YNi3As2 (P-3m1, trigonal), As interstitial migration, path: the easiest by ML-r²SCAN on a learned potential's paths -> migration energy barrier 0.59 eV
InSb0.125As0.875/Al0.9375In0.0625As heterostructure (substrate: AlAs0.55Sb0.45(001)) by ML-HSE06 + SOC (remark: this method failed a lab check) -> valence band offset (InAs0.875Sb0.125 relative to In0.0625Al0.9375As) 0.68 eV